Estimates, from a fitted model

# ML-estimated band gap [eV]; ML-estimated atomic volume Ω [Å³/atom]
Li2ZnGe2O6: 4.98 11.49
Ga₆Al₃YbS₁₅: 2.78 21.8
Gd₀.₀₅Tm₀.₉₅AgS₂: 2.40 21.8
Sn2SbS2I2.55F0.45: 1.63 31.4
Fe₀.₉₂Co₀.₀₈S₁.₃₃: 0.41 16.06
Yb0.98Sc0.02GaZn9O12: 3.16 12.14
Gd4Hf3O12: 5.46 13.36
Cr₄NdLiS₈: 1.03 18.16
CuIn₀.₃₅Al₀.₆₅Te₂: 1.59 27.9
Sb4Se7: 1.17 27.1
O₂H₈CuCl₆ (Fm3̄m): 3.22 14.03
Li₀.₂Zn₀.₈Ge₀.₈₈Ga₁.₁₂N₃ (P6₃mc): 3.11 11.55
Ce₄S₇: 1.48 23.4
Yb₀.₄₁Ho₀.₅₉CoO₃: 1.45 10.25
Y₂Sr₃O₆: 5.32 16.14
NiNb2S6: 0.53 18.46
BPS₃.₈Se₀.₂: 2.99 22.3
Zn₂KBTe₃Br₂: 3.10 31.2
CsSn4Br: 1.05 35.8
K₀.₉₄Na₀.₀₆EuGeSe₄: 1.40 28.7
Pt₀.₁Cu₂.₉NbTe₂O₂: 1.36 19.68
BaSnSe₀.₀₆S₂.₉₄ (Pnma): 1.71 25.1
GaS₀.₇₈Se₀.₂₂: 2.48 22.1
Na2.91Li0.09YS3: 3.38 22.6
BaCuPrTe3: 1.29 31.9
In₀.₀₁O₂Ti₀.₉₉: 3.21 10.69
CuCs₃TeSe₉: 1.39 32.8
Mn7(GeS3)5: 2.18 20.4
MgGeP2: 2.08 21.9
Rb₀.₆K₁.₄SnAg₂S₄: 2.43 26.4
NaIr₀.₇₅Rh₀.₂₅O₂: 1.62 11.07
Ce₂Yb₄Te₉: 0.73 32.3